Estimates, from a fitted model

# ML-estimated Debye temperature [kelvin]; ML-estimated bulk modulus [gigapascals]; ML-estimated melting temperature [K]
Zn(NiH3)2Br2 | 245 25.1 548
TiV3Si3 | 647 178 2057
La3Pt0.4Ni1.6B2N3 | 318 139 1807
P6/mmm Ge2Pd | 238 115 898
BaBi2 | 142 36.5 1126
LuSbAu | 205 84 1584
EuGePt4 | 220 157 1774
Zn0.5Fe0.5S | 308 70 1606